{"formula": "trigonal lanthanum copper zinc phosphide (LaCuZnP2)", "sg": "P3m1, no. 156", "case": "(11-20)-oriented surface, from the bulk band edges", "xc": "ML-HSE06 hybrid DFT", "ionisation energy [eV]": 3.85}